Surrogate-model predictions

Compound; Method; Remark; W_sep [J/m^2]
TaN(11-20) (P-62m) on cubic InAs(100); estimated r2SCAN+rVV10; this method failed a lab check: work of separation; 0.83
Pm-3m NiAl(110) on P-3m1 Co2AlSi2(11-20); estimated r2SCAN+rVV10; -; 3.07